Surrogate-model predictions (not calculations):

Within ML-r²SCAN+U, the (130) surface of BaSn2O4 in C2221 (from the bulk band edges) is found to have an ionization potential (IP) of 4.4 eV.
The (10-14) surface of Ba4O3Se in R-3m (from the bulk band edges) was studied in ML-r²SCAN+rVV10, where its ionization potential (IP) equals 3.5 eV.
Al3 N1 O1 Se2(001) in C2/m (from the bulk band edges) was studied in ML-r²SCAN, where its ionization potential (IP) equals 6.2 eV.
Cs1 Nb1 O6 W1(010) in Cc (from the bulk band edges) was studied in ML-HSE, where its ionization potential (IP) equals 7.8 eV.
Within ML-r²SCAN, Hf1 In1 Nb1 O6(20-21) in P-31c (from the bulk band edges) is found to have an ionization potential (IP) of 7.6 eV.
Within ML-r²SCAN+rVV10, the (100) surface plane of rubidium calcium bromide (RbCaBr3) in Pnma (from the bulk band edges) is found to have an ionization potential (IP) of 7.5 eV.
Within ML-HSE, Al1 S5 Sc1 Sr2(130) in Cmc21 (from the bulk band edges) is found to have an ionization potential (IP) of 6.0 eV.
Within ML-HSE, Ga1 S9 Sb1 Y4(010) in Aea2 (from the bulk band edges) is found to have an ionization potential (IP) of 6.7 eV.